## indium(101)–scandium oxide (110) interface
ML-r²SCAN+rVV10 with HSE06 band edges results
E$_c$ − E$_F$ at the interface: 1.9 eV

## cobalt(0001)–lanthanum scandate (010) interface
ML-r²SCAN+rVV10 with HSE06 band edges results
E$_c$ − E$_F$ at the interface: 3.0 eV

## nickel(111)–cadmium fluoride (111) interface
ML-r²SCAN+rVV10 with HSE06 band edges results
E$_c$ − E$_F$ at the interface: 0.5 eV

## iridium(111)–sodium chloride (001) interface
ML-r²SCAN+rVV10 with HSE06 band edges results
E$_c$ − E$_F$ at the interface: 3.6 eV